Cu3AlN2 (RT): ML-estimated elastic modulus = 124 GPa
Ta0.08V0.92C (RT): ML-estimated elastic modulus = 473 GPa
Ti₀.₆₅Ta₀.₁₁V₀.₂₄C₀.₈Si₀.₂ (RT): ML-estimated elastic modulus = 438 GPa
intermetallic W₅.₆Ni₇.₄ (RT): ML-estimated elastic modulus = 330 GPa
Ti0.7W0.3C (RT): ML-estimated elastic modulus = 525 GPa
ZrBa2 (RT): ML-estimated elastic modulus = 28.7 GPa
SrFe2As0.4P1.6 (I4/mmm) (RT): ML-estimated elastic modulus = 162 GPa